Machine-learning estimates, not calculations

Within ML-estimated r²SCAN+rVV10, NaHoS2 (10-14) on CaCd2Sb2 (0001) is found to have a work of interfacial separation of 0.6 J/m². VB2 (10-11) on MoP (0001) was studied in ML-estimated r²SCAN+rVV10, where its work of interfacial separation equals 5.3 J/m². I4/mmm Mn2Au(001) on Pm-3m KHgF3(110) was studied in ML-estimated r²SCAN+rVV10 (remark: this method failed a lab check: work of separation), where its work of interfacial separation equals 2.8 J/m². Within ML-estimated r²SCAN+rVV10, Pd4Se (001) on TiO2 (112) [I4_1/amd] (remark: this method failed a lab check: work of separation) is found to have a work of interfacial separation of 1.1 J/m².